Rough figures, taken from calculations and perturbed at random

crystal, space group, system, method, remark, result
ferroelectric orthorhombic hafnium oxide, -, pair made of Hf-site Si and Hf-site Ta, approximate HSE06, some electrons of Si_Hf–Ta_Hf(-6) may be the host's own; Si_Hf–Ta_Hf(-6) may not be converged; the host may rearrange around Si_Hf–Ta_Hf(-6); some electrons of Ta_Hf(-4) may be the host's own, binding energy (positive if they attract) (Si_Hf(-2) + Ta_Hf(-4) → Si_Hf–Ta_Hf(-6)) -0.71 eV
TiO2, P42/mnm, "Ta migration by the vacancy mechanism, rutile, on Ti's site, paired with a vacancy of Ti, charge -3", approximate HSE06, -, migration barrier (along [0 0 1]) 2 eV
silicon-I, -, pair made of substitutional N and substitutional S, approximate HSE06, -, binding energy (positive if they attract) (N_Si(0) + S_Si(0) → N_Si–S_Si(0)) 2.54 eV
4H-silicon carbide, -, pair made of C-site F and an interstitial F atom, approximate HSE06, -, binding energy (positive if they attract) (F_C(+1) + F_i(-1) → F_C–F_i(0)) 1.9 eV
wurtzite gallium nitride, P6_3mc, pair made of Ga-site Ge and N-site O, approximate HSE06, -, binding energy (positive if they attract) (between neutral defects) 0.38 eV
hexagonal germanium dioxide, -, pair made of Ge-site Hf and an interstitial H atom, approximate HSE06, the host may rearrange around Hf_Ge–H_i(-1), transition level above valence band (+1/-1) 4.37 eV
HfSiO4, I41/amd, "He migration by the interstitial mechanism, zircon-type, charge 0", approximate r2SCAN, -, migration barrier (along [0 0 1]) 0.29 eV
bulk 2H-tungsten disulfide, P6_3/mmc, "interstitial K (K(i)) diffusion, 1+ charge state", approximate r2SCAN, "r2SCAN's barrier changed by -0.36 eV from the smaller supercell to the larger, so it may not be converged in the cell's size", migration barrier (within the (0 0 1) plane) 1.66 eV
monoclinic zirconia, -, pair made of Zr-site La and Zr-site La, approximate HSE06, the host may rearrange around La_Zr–La_Zr(+2); the host may rearrange around La_Zr–La_Zr(0), transition level below conduction band (+2/0) 5.41 eV
boron nitride (BN), F-43m, pair made of B-site Be and B-site Mg, approximate HSE06, -, binding energy (positive if they attract) (Be_B(-1) + Mg_B(+1) → Be_B–Mg_B(0)) 1.15 eV
zinc-blende indium phosphide, -, pair made of In-site Si and a missing In atom, approximate HSE06, Si_In–v_In can rearrange into a lower defect; v_In can rearrange into a lower defect, binding energy (positive if they attract) (Si_In(+1) + v_In(-3) → Si_In–v_In(-2)) 0.47 eV
wurtzite aluminum nitride, P6_3mc, pair made of N-site C and Al-site Li, approximate HSE06, C_N–Li_Al(+3) can rearrange into a lower defect; C_N–Li_Al can rearrange into a lower defect, binding energy (positive if they attract) (C_N(+1) + Li_Al(+1) + h⁺ → C_N–Li_Al(+3)) 5.88 eV
zinc-blende gallium arsenide, F-43m, pair made of Ga-site Mg and As-site Se, approximate HSE06, -, binding energy (positive if they attract) (Mg_Ga(-1) + Se_As(+1) → Mg_Ga–Se_As(0)) 0.35 eV
alpha-Al2O3, R-3c, C on Al's site next to a vacancy of Al, approximate HSE06, the host may rearrange around v_Al(+1); v_Al can rearrange into a lower defect, binding energy (positive if they attract) (C_Al(+1) + v_Al(+1) → C_Al–v_Al(+2)) 1.22 eV
IGZO (InGaZnO4), P2/m, "pair made of Ga-site Sn and Zn on the Ga site, an ordered alloy", approximate HSE06, -, binding energy (positive if they attract) (Fermi level at the valence band's top) 0.33 eV
C, Fd-3m, Be on C's site next to Mg on C's site, approximate HSE06, -, transition level above valence band (0/-1) 2.4 eV
hexagonal lanthanum oxide, P-3m1, pair made of O-site N and La-site Si, approximate HSE06, N_O–Si_La(+6) may not be converged; the host may rearrange around N_O(+5); N_O(+5) may not be converged, binding energy (positive if they attract) (N_O(+5) + Si_La(+1) → N_O–Si_La(+6)) 0.32 eV